Estimates, from a fitted model

# ML-estimated hardness [HV]; ML-estimated room-temperature thermal conductivity [W/(m K)]; ML-estimated bulk modulus [GPa]; ML-estimated highest optical phonon frequency [cm⁻¹]
Ir0.74Mo0.26C: 1602 21.8 310 790
NiSPtAuIr: 334 5.4 170 350
Sc2La2Na9Br21: 74 0.60 18 241
hexagonal CdB (No. 187): 477 54 110 760
Ir2Si0.96Sn0.04: 1198 9.3 280 405
Ti0.1Zr0.9B2: 2285 101 240 804
Cu0.9Cr0.1: 351 48.6 130 259
Ba2CeSe3Cl2: 179 1.03 41 234